Mn5SrCl12 (space group C2/m) was studied in ML-HSE06, where its predicted band gap equals 4.98 eV.

BaNa8CaNb2Te3 (space group C2/c) was studied in ML-HSE06, where its predicted band gap equals 0.04 eV.

CuYBaO3 (space group C2/m) was studied in ML-HSE06, where its predicted band gap equals 3.27 eV.

Within ML-HSE06, BiScCa4Sb2O12 (space group P21) is found to have a predicted band gap of 4.31 eV.

Be8Si7BAs4P12 (space group P1) was studied in ML-HSE06, where its predicted band gap equals 0.00 eV.

Mn24Sb7AsN8 (space group I4/mcm) was studied in ML-HSE06, where its predicted band gap equals 0.00 eV.

PdAgSb4 (space group P21/c) was studied in ML-HSE06, where its predicted band gap equals 0.00 eV.

MnScO3 (space group R3c) was studied in ML-HSE06, where its predicted band gap equals 2.13 eV.